# Output of a DFT surrogate for materials that may not exist

ML-DFT (r2SCAN) gives tetragonal Ca2Pd6B (space group P4/mmm) a predicted band gap E_g of 0.0 eV.
ML-r²SCAN+rVV10 with HSE06 band edges gives a tetragonal K2HgO2 (001)/cubic Si (111) stack, fit 4 an E_v(film) - E_v(substrate) of -0.2 eV.
an ML model of a learned potential gives amorphous Ga25.3Al11.6Ti6O36.5N20.6 a ρ of 4.1 g/cc.
ML-hybrid DFT (HSE06) gives trigonal Li2FeScO4 (space group P-3m1) an optical permittivity ε_opt of 4.1.
ML-r²SCAN+rVV10 gives the ZrO2 (001) (baddeleyite type)–CuAu (101) interface (remark: this method failed a lab check) an interface separation energy of 1.0 J m-2.
an ML model of the study of a defect (r²SCAN, against HSE06's band edges, with one trapped carrier's self-interaction removed) predicts that tungsten replacing tantalum in monoclinic LuTaTe4 (space group P2/c) (remark: further charges may be stable) has a defect formation energy for a midgap Fermi level, minimized over the allowed atomic chemical potentials of 0.8 eV.
ML-hybrid DFT (HSE06) gives hexagonal Ba3Ta2S8 (space group P6322) a predicted band gap E_g of 2.2 eV.
ML-r²SCAN+rVV10 gives amorphous Al22.5Pb17.8Y6.6O36.7N16.5 (remark: a learned potential made the glass) a ρ of 5.7 g/cc.
ML-r²SCAN+rVV10 predicts that triclinic ZrGe8Si3Se24 (space group P1) has a m_e* of 1.2 m_0.
ML-r²SCAN+rVV10 with HSE06 band edges gives lithium replacing cadmium in hexagonal cadmium(II) telluride (space group P6422) (in the growth that favours it most) (remark: further charges may be stable) a defect formation energy at mid-gap of 0.3 eV.
ML-DFT (r2SCAN) gives Ge/Ni site exchange in cubic Rh2NiGe (space group Fm-3m) (charge: 0) a defect formation energy E_form of a closely spaced antisite pair of 0.9 eV.
ML-r²SCAN+U predicts that monoclinic Na2GaF6 (space group P21/c) has a m_e* of 25 m_0.
ML-TASK gives SnGe (space group F-43m) a predicted band gap E_g of 0.3 eV.
ML-DFT (r2SCAN) gives Pd in Au at 800 K a free energy change per solute atom on segregation from the bulk to grain boundaries of -0.1 eV.
ML-DFT (r2SCAN) gives tetragonal MnAl3 (space group I4/mmm) a direction-averaged coefficient of linear thermal expansion (CLTE) at 300 K of 15 ppm/°C.
ML-r²SCAN+rVV10 gives a bilayer of AgCSO3F3 (remark: this method failed a lab check) a separation energy per unit area of 0.15 J m-2.
ML-r²SCAN+rVV10 with HSE06 band edges predicts that a P-AuBr (001)/cubic Ar (111) stack has an E_v(film) - E_v(substrate) of 5.3 eV.
ML-r²SCAN+rVV10 predicts that amorphous GaAsTe (atomic ratio Ga:As:Te = 6:67:27) (remark: a learned potential made the glass) has a ρ of 5.1 g/cc.
ML-HSE06 + SOC predicts that the In0.375Al0.5625Ga0.0625N/GaAs heterojunction grown on GaN(0001) (remark: this method failed a lab check) has an E_v(first layer) - E_v(second layer) of -0.7 eV.
ML-r²SCAN+rVV10 predicts that triclinic C14H26CdN2O12 (space group P-1) has a predicted band gap E_g of 3.4 eV.
ML-DFT (r2SCAN) predicts that Y3Cu3Zn8 (space group C2/m) has a Drude plasma frequency of 3.9 eV.
ML-DFT (r2SCAN) gives Sb13O33 (space group P2/m) a bulk modulus of 164 GPa.
ML-r²SCAN+rVV10 predicts that triclinic bromine(III) fluoride (space group P-1) has a hole effective mass m_h* of 3 m_0.
ML-r²SCAN+rVV10 gives a hexagonal VP (10-10)/tetragonal TlInSe2 (110) junction (remark: this method failed a lab check) a work of separation per unit area of 0.4 J m-2.
ML-DFT (r2SCAN) gives the dilute limit of Co doping in body-centered cubic columbium a dissolution energy from the elemental solute of 0.3 eV.
ML-r²SCAN with HSE06 band edges gives RhTe2/Ga2AsSb (110) (remark: this method failed a lab check) a Schottky barrier height for electrons of 0.3 eV.
ML-hybrid DFT (HSE06) gives rhombohedral Y10O10Te3SCl2 (space group R3m) a predicted band gap E_g of 1.5 eV.
ML-r²SCAN with HSE06 band edges predicts that hafnium replacing yttrium in orthorhombic Y4GeO8 (space group Pnma) (in the growth that favours it most) (remark: further charges may be stable) has a defect formation energy at mid-gap of 0.1 eV.
ML-hybrid DFT (HSE06) gives monoclinic Cs3Y2AcSe6 (space group C2/m) a predicted band gap E_g of 2.9 eV.
ML-DFT (r2SCAN) predicts that amorphous Al13La9.4Si8.7Ta5.1O63.8 (remark: a learned potential made the glass) has a static dielectric constant of 12.
ML-r²SCAN+rVV10 gives monoclinic Tb5I3Br2Cl10 (space group C2/m) (remark: 4f levels left out) a predicted band gap E_g of 3.6 eV.
ML-HSE06 + SOC gives the In0.875Ga0.125As/In0.0625Al0.6875Ga0.25As0.1875Sb0.8125 heterojunction grown on InP(001) (remark: this method failed a lab check) an E_v(first layer) - E_v(second layer) of -0.4 eV.